Machine-learning estimates, not calculations

Pbam Ti9Se2(100) on P63/mmc Be(10-10) was studied in ML-predicted r²SCAN+rVV10, where its ideal work of separation equals 4 J/m^2. Tl(0001) on top of CrB-structured VB(101) was studied in ML-predicted r²SCAN+rVV10 (remark: this method has passed no lab check, and failed one on pairs that react), where its ideal work of separation equals 1.74 J/m^2. P-6m2 InSe(0001) on R3m ZrCl2(0001) was studied in ML-predicted r²SCAN+rVV10, where its ideal work of separation equals 0.23 J/m^2. Within ML-predicted r²SCAN+rVV10, P63/mcm Sc5Ge3(10-10) on Fdd2 Ba3P4(010) (remark: this method failed a lab check: work of separation) is found to have an ideal work of separation of 1.52 J/m^2. Pa-3 PtP2(100) on Fm-3m CoO(100) was studied in ML-predicted r²SCAN+rVV10, where its ideal work of separation equals 1.02 J/m^2. Within ML-predicted r²SCAN+rVV10, Ibam V6Si5(110) on P63/mmc Ti3Al(10-10) is found to have an ideal work of separation of 4.09 J/m^2. Within ML-predicted r²SCAN+rVV10, Hf(0001) on MgWO4(010) (wolframite structure) (remark: this method failed a lab check: a work of adhesion's change between two substrates) is found to have an ideal work of separation of 2.32 J/m^2. Within ML-predicted r²SCAN+rVV10, P63/mmc Pm(0001) on P63/mmc Mo2GaC(10-12) is found to have an ideal work of separation of 3.33 J/m^2. P63/mmc Be(0001) on P42/mnm MnO2(100) was studied in ML-predicted r²SCAN+rVV10 (remark: this method failed a lab check: work of separation), where its ideal work of separation equals 2.33 J/m^2. Within ML-predicted r²SCAN+rVV10, Ca(001) on top of Si3N4(0001) (β-silicon nitride type) (remark: this method failed its lab check) is found to have an ideal work of separation of 2.24 J/m^2. P-43m Cu3VSe4(110) on F-43m GaAs(110) was studied in ML-predicted r²SCAN+rVV10, where its ideal work of separation equals 0.79 J/m^2. Within ML-predicted r²SCAN+rVV10, Fm-3m Al(111) on Pm-3m NdZn(100) is found to have an ideal work of separation of 2.28 J/m^2. Within ML-predicted r²SCAN+rVV10, R-3m B6P(10-11) on Fm-3m HfO2(110) is found to have an ideal work of separation of 1.65 J/m^2. P-3m1 Ni2In3(10-10) on P63/m Nb3Se4(10-10) was studied in ML-predicted r²SCAN+rVV10, where its ideal work of separation equals 1.51 J/m^2. Within ML-predicted r²SCAN+rVV10, Im-3m Ta(100) on Fm-3m PbTe(111) (remark: this method failed a lab check: work of separation) is found to have an ideal work of separation of 2.49 J/m^2. Within ML-predicted r²SCAN+rVV10, Fd-3m LaRu2(100) on Pnma Ir2Si(001) is found to have an ideal work of separation of 3.76 J/m^2. Within ML-predicted r²SCAN+rVV10, Pbam Y4C5(110) on Pm-3m SrMg(110) is found to have an ideal work of separation of 1.51 J/m^2. Within ML-predicted r²SCAN+rVV10, I-42m Cu2CdSnS4(001) on Pnma CaSnO3(010) is found to have an ideal work of separation of 0.85 J/m^2. Within ML-predicted r²SCAN+rVV10, Fm-3m Cu(100) on Fm-3m PbF2(111) (remark: this method failed a lab check: work of separation) is found to have an ideal work of separation of 0.68 J/m^2. P4/nbm BaAl2Te4(100) on I-42d CuInSe2(101) was studied in ML-predicted r²SCAN+rVV10, where its ideal work of separation equals 0.23 J/m^2. Fm-3m YSe(100) on P-3m1 CaMg2Bi2(0001) was studied in ML-predicted r²SCAN+rVV10 (remark: this method failed a lab check: work of separation), where its ideal work of separation equals 0.74 J/m^2. Within ML-predicted r²SCAN+rVV10, R-3m NaScO2(10-14) on Fd-3m Ag2MoO4(110) is found to have an ideal work of separation of 0.84 J/m^2. Within ML-predicted r²SCAN+rVV10, I4/mmm NbGa3(001) on P63mc GaN(11-20) (remark: this method failed a lab check: work of separation) is found to have an ideal work of separation of 2.34 J/m^2. P6/mmm MgB2(10-10) on Pnnm CaBr2(010) was studied in ML-predicted r²SCAN+rVV10 (remark: this method failed a lab check: work of separation), where its ideal work of separation equals 0.59 J/m^2. Within ML-predicted r²SCAN+rVV10, Fm-3m Al(111) on R-3c IrF3(10-14) (remark: this method failed a lab check: work of separation) is found to have an ideal work of separation of 3.73 J/m^2. Within ML-predicted r²SCAN+rVV10, Ta(110) on top of TaN(11−20) (ε-TaN type) (remark: this method has passed no lab check, and failed one on pairs that react) is found to have an ideal work of separation of 4.21 J/m^2. Within ML-predicted r²SCAN+rVV10, Pmmn Ag3Sn(021) on Fm-3m Pt(110) is found to have an ideal work of separation of 3.3 J/m^2. Within ML-predicted r²SCAN+rVV10, Fd-3m YIr2(100) on Fd-3m ZrMo2(100) is found to have an ideal work of separation of 6.09 J/m^2. Within ML-predicted r²SCAN+rVV10, Pnma TiB(001) on Pbam PbZrO3(001) (remark: this method failed a lab check: work of separation) is found to have an ideal work of separation of 3.38 J/m^2. Within ML-predicted r²SCAN+rVV10, Pnma NiGe(101) on Fm-3m Na2S(111) (remark: this method failed a lab check: work of separation) is found to have an ideal work of separation of 0.54 J/m^2. Within ML-predicted r²SCAN+rVV10, Fm-3m ZrO2(110) on R-3c NdAlO3(10-14) is found to have an ideal work of separation of 2.15 J/m^2. Within ML-predicted r²SCAN+rVV10, Pmn21 Cu3PSe4(010) on R-3m KLaS2(0001) is found to have an ideal work of separation of 0.29 J/m^2.